Surrogate-model predictions

## SiGe in F-43m, C migration by the interstitial mechanism, ordered zinc-blende, charge +2
ML-DFT-r2SCAN results
migration barrier: 0.83 eV